Estimated by a model fitted to DFT

{"compound": "Ima2 Sr2In2O5(100)/P-4m2 AlInAs2(001) [zincblende (100)] interface", "method": "ML-r2SCAN+rVV10", "W_sep [J/m^2]": 2.8}